Machine-learning estimates, not calculations

GaN, Ta_i(+5), wurtzite by estimated r2SCAN → rate-limiting migration barrier 1.83 eV
wurtzite ZnO, mobile interstitial Au [-1] by surrogate r2SCAN → diffusion barrier 1.04 eV